Estimated by a model fitted to DFT

| Crystal | Method | Remark | Ideal work of separation [J/m2] |
|---|---|---|---|
| P63/mmc Zr2InN(10-10) on Pnma BaBr2(100) | estimated r2SCAN+rVV10 | this method failed a lab check: work of separation | 0.57 |
| hexagonal CuI (112̄0) on rhombohedral SbI₃ (101̄1) | estimated r2SCAN+rVV10 | - | 0.2 |
| tetragonal TiAl (001) on cubic La (100) | estimated r2SCAN+rVV10 | - | 2.51 |
| tetragonal TiAl₃ (001) on cubic Mo₃Si (100) | estimated r2SCAN+rVV10 | - | 3.74 |
| cubic Co₂FeSi (110) on monoclinic ZrMo₂O₈ (001) | estimated r2SCAN+rVV10 | this method failed a lab check: work of separation | 1.72 |
| cubic NiAl (110) on rhombohedral CaSnO₃ (011̄2) | estimated r2SCAN+rVV10 | this method failed a lab check: work of separation | 1.37 |
| I4/mcm W5Si3(101) on Pm-3m NbRh3(111) | estimated r2SCAN+rVV10 | - | 4.99 |
| P213 PtAl(110) on I4/m Nb5Se4(110) | estimated r2SCAN+rVV10 | - | 1.6 |
| cubic ThTe (111) on orthorhombic LaRhO₃ (110) | estimated r2SCAN+rVV10 | this method failed a lab check: work of separation | 5.03 |
| tetragonal Pt₃Ge (101) on cubic Pt (110) | estimated r2SCAN+rVV10 | - | 3.66 |
| cubic Fe (100) on tetragonal Bi₂O₂Te (101) | estimated r2SCAN+rVV10 | this method failed a lab check: work of separation | 1.62 |
| I4/mmm Pt2Si(112) on P-3m1 HfSe2(0001) | estimated r2SCAN+rVV10 | this method failed a lab check: work of separation | 0.55 |
| orthorhombic Au₂O₃ (010) on monoclinic ZrSe₃ (001) | estimated r2SCAN+rVV10 | - | 0.89 |
| Au (111) deposited on ZnAl₂O₄ (001) (spinel structure) | estimated r2SCAN+rVV10 | this method failed a lab check: a work of adhesion's change between two substrates | 0.78 |
| orthorhombic Ag₃Sn (100) on orthorhombic Ru₅Si₃ (010) | estimated r2SCAN+rVV10 | - | 2.52 |
| R-3m MgCN2(01-12) on I4/mmm CaO2(001) | estimated r2SCAN+rVV10 | - | 0.67 |